Please note that all values here are machine-learned estimates of the indicated method's results, not actual calculations or measurements. Some random noise has been added.

Q: What is the surrogate HSE06 pair binding energy (neutral charge states, negative if unbound) for O at an interstitial site and a single vanadium interstitial in adjacent positions in the β-Si3N4 lattice? A: 5.3 eV.
Surrogate HSE06 puts the binding energy (separated minus paired, all defects neutral) for the Ca_Hf substitutional defect adjacent to an interstitial B atom in HfZrO4 at 6.2 eV.
If you need the pair binding energy (neutral charge states, negative if unbound) for Au substituting for W adjacent to substitutional Sb on the Se site in monolayer WSe2, surrogate HSE06 gives about 1.3 eV.
Our surrogate HSE06 estimate of the defect-defect binding energy for F at a site normally held by O as a nearest neighbour of the Pt_i defect in MgO (remark: all defects neutral) is 1.9 eV.
For the complex binding energy (sum of the two neutral formation energies minus that of the neutral pair) of the Cl_As substitutional defect with Cl substituting for As as its nearest neighbour in BAs (F-43m), surrogate HSE06 yields 0.6 eV.
[surrogate HSE06] The neutral complex binding energy for the nearest-neighbour pair of the Br_N substitutional defect and the Ga vacancy in GaN is 6.66 eV.
Note on Nb substituting for B immediately neighbouring one Cl atom in an interstitial position in cubic BN: binding energy (cost of moving the two defects far apart, all species neutral) with surrogate HSE06 is 4.0 eV.
In surrogate HSE06, the neutral-pair binding energy (positive when the pair is more stable than its separate neutral parts) associated with the Ni adatom in the first coordination shell of the H adatom in monolayer WSe2 is 1.22 eV.
The entry for Sb substituting for O adjacent to the C_O substitutional defect in La2O3 records the surrogate HSE06 pair binding energy (neutral charge states, negative if unbound) as 1.7 eV.
Surrogate HSE06 | the 1NN complex of a vacant Hf site with C at an interstitial site in HfO2 (P21/c) (remark: all defects neutral) | binding energy | 8.0 eV
The surrogate HSE06 binding energy (drop in energy from two distant neutral defects to one neutral pair) for one Sn atom in place of a host Zr atom in the first coordination shell of Mg at a site normally held by Si in ZrSiO4 (I41/amd) is 0.35 eV.
Turning to Fe at an interstitial site as a nearest neighbour of Cu on the Sr sublattice in SrTiO3 (I4/mcm), the surrogate HSE06 binding energy (energy released when two neutral defects form a neutral pair) amounts to 4.33 eV.
We consider the Si-on-In substitution adjacent to Ni occupying one In site in bixbyite In2O3, for which the surrogate HSE06 neutral binding energy (referenced to the two isolated neutral defects, positive if pairing is favoured) is 0.3 eV.
Applied to an interstitial Fe atom adjacent to a vacant N site in BN (P63/mmc), surrogate HSE06 gives the binding energy (cost of moving the two defects far apart, all species neutral) as 4.56 eV.
Based on surrogate HSE06, the pair stabilization energy (energy saved by combining two neutral defects into a neutral complex) for vanadium occupying one Mo site adjacent to an extra Zn atom on the monolayer in monolayer MoS2 is estimated at 1.7 eV.
The value we adopt for the surrogate HSE06 defect-pair binding energy of interstitial Zn in the first coordination shell of an extra Pt atom between lattice sites in rutile TiO2 (remark: all defects neutral) is -0.74 eV.
The surrogate HSE06 functional places the pair stabilization energy (energy saved by combining two neutral defects into a neutral complex) for a single Re atom replacing W in the first coordination shell of an adsorbed Ta atom in monolayer WS2 at 1.7 eV.
According to surrogate HSE06, the pair binding energy (energy of the isolated neutral defects minus that of the neutral pair) for the Au adatom with a single Ru adatom as its nearest neighbour in monolayer WSe2 equals about 2.3 eV.
